Q: What does ML-DFT (r2SCAN) give for La4Ga3C (R-3m, #166)?
A: The ρλ along the most favorable axis is 22.3 ×10⁻¹⁶ Ω m².